Approximate values from a learned model for possibly hypothetical materials.

With ML-r2SCAN with HSE06 band edges, we obtain for v_Se in Cu6Zn3Ge3Se4S8 (space group R3m) (in the growth that favours it most) (remark: further charges may be stable) a formation energy ΔE_f with the Fermi level at the center of the bandgap of 1.34 eV.
Calculations on Sb on Te's site in NaInTe2 (space group Ibam) with an ML model of the study of a defect (r2SCAN+rVV10, against HSE06's band edges) (remark: further charges may be stable) yield a formation energy of the defect with the Fermi level at mid-gap, under growth conditions that favour it of 1.04 eV.
With ML-r2SCAN with HSE06 band edges, we obtain for Mg on In's site in Ag2InBS4 (space group I-4) (in the growth that favours it most) (remark: further charges may be stable) a formation energy ΔE_f with the Fermi level at the center of the bandgap of 0.04 eV.
With ML-r2SCAN with HSE06 band edges, we obtain for N_O in Bi2Ti2O7 (space group C2/m) (in the growth that favours it most) (remark: further charges may be stable) a formation energy ΔE_f with the Fermi level at the center of the bandgap of 2.52 eV.
With an ML model of the study of a defect (r2SCAN, against HSE06's band edges), we obtain for Si_P in ZnGaPS (space group R3m) (remark: further charges may be stable) a formation energy of the defect with the Fermi level at mid-gap, under growth conditions that favour it of 0.65 eV.
With ML-r2SCAN with HSE06 band edges, we obtain for Hf_Zr in tetragonal ZrO2 (in the growth that favours it most) (remark: further charges may be stable) a formation energy ΔE_f with the Fermi level at the center of the bandgap of 0.03 eV.
With ML-r2SCAN with HSE06 band edges, we obtain for H_i in Ag2SiS3 (space group Cc) (in the growth that favours it most) (remark: further charges may be stable) a formation energy ΔE_f with the Fermi level at the center of the bandgap of 1.48 eV.
With ML-r2SCAN+rVV10 with HSE06 band edges, we obtain for C_Sb in Ba2AgSb (space group Fm-3m) (in the growth that favours it most) (remark: further charges may be stable) a formation energy ΔE_f with the Fermi level at the center of the bandgap of 4.09 eV.
With ML-r2SCAN with HSE06 band edges, we obtain for P_i in GeAsP (space group C2) (in the growth that favours it most) (remark: further charges may be stable) a formation energy ΔE_f with the Fermi level at the center of the bandgap of 1.95 eV.
With ML-r2SCAN with HSE06 band edges, we obtain for F_O in stibiocolumbite (NbSbO4) (in the growth that favours it most) (remark: further charges may be stable) a formation energy ΔE_f with the Fermi level at the center of the bandgap of -0.27 eV.
Calculations on H_i in BeP2 (space group C2/c) (in the growth that favours it most) with ML-r2SCAN with HSE06 band edges (remark: further charges may be stable) yield a formation energy ΔE_f with the Fermi level at the center of the bandgap of 2.04 eV.
Calculations on V on Bi's site in BiSb7Te12 (space group C2/m) (in the growth that favours it most) with ML-r2SCAN+rVV10 with HSE06 band edges (remark: further charges may be stable) yield a formation energy ΔE_f with the Fermi level at the center of the bandgap of 0.16 eV.
Calculations on H_i in Lu3AlO6 (space group R-3) with an ML model of the study of a defect (r2SCAN, against HSE06's band edges) (remark: further charges may be stable) yield a formation energy of the defect with the Fermi level at mid-gap, under growth conditions that favour it of 1.44 eV.
With an ML model of the study of a defect (r2SCAN+rVV10, against HSE06's band edges), we obtain for Ga_Sc in ScInSe2 (space group R-3m) (remark: further charges may be stable) a formation energy of the defect with the Fermi level at mid-gap, under growth conditions that favour it of -0.01 eV.
Calculations on H_i in SrSeO4 (space group Cmcm) (in the growth that favours it most) with ML-r2SCAN with HSE06 band edges (remark: further charges may be stable) yield a formation energy ΔE_f with the Fermi level at the center of the bandgap of 0.89 eV.
Calculations on H_i in Bi14Mo5O36 (space group C2) with an ML model of the study of a defect (r2SCAN, against HSE06's band edges) (remark: further charges may be stable) yield a formation energy of the defect with the Fermi level at mid-gap, under growth conditions that favour it of 0.15 eV.
Calculations on Li_i in Li2SiO3 (space group Cmc2_1) (in the growth that favours it most) with ML-r2SCAN with HSE06 band edges (remark: further charges may be stable) yield a formation energy ΔE_f with the Fermi level at the center of the bandgap of 0.00 eV.
With ML-r2SCAN with HSE06 band edges, we obtain for Pr_Ca in CaMgSi2O6 (space group C2/c) (in the growth that favours it most) (remark: further charges may be stable) a formation energy ΔE_f with the Fermi level at the center of the bandgap of -0.55 eV.
With an ML model of the study of a defect (r2SCAN+rVV10, against HSE06's band edges), we obtain for Br_i in Y2S3 (space group Pnma) (remark: further charges may be stable) a formation energy of the defect with the Fermi level at mid-gap, under growth conditions that favour it of 2.99 eV.
With ML-r2SCAN+rVV10 with HSE06 band edges, we obtain for Zn_Si in GeSiS3 (space group P2_1/c) (in the growth that favours it most) (remark: further charges may be stable) a formation energy ΔE_f with the Fermi level at the center of the bandgap of 0.98 eV.
Calculations on Cd_Sn in CdBeSn2As4 (space group I-4) (in the growth that favours it most) with ML-r2SCAN+rVV10 with HSE06 band edges (remark: further charges may be stable) yield a formation energy ΔE_f with the Fermi level at the center of the bandgap of 0.75 eV.
With ML-r2SCAN with HSE06 band edges, we obtain for Nb_Mo in MoO3 (space group Pna2_1) (in the growth that favours it most) (remark: further charges may be stable) a formation energy ΔE_f with the Fermi level at the center of the bandgap of 1.96 eV.
Calculations on Cr_Nb in BiNbO4 (space group P2/c) with an ML model of the study of a defect (r2SCAN, against HSE06's band edges) (remark: further charges may be stable) yield a formation energy of the defect with the Fermi level at mid-gap, under growth conditions that favour it of -0.06 eV.
With ML-r2SCAN+rVV10 with HSE06 band edges, we obtain for interstitial H in TlRe3Se4Cl2 (space group P-1) (in the growth that favours it most) (remark: further charges may be stable) a formation energy ΔE_f with the Fermi level at the center of the bandgap of 1.61 eV.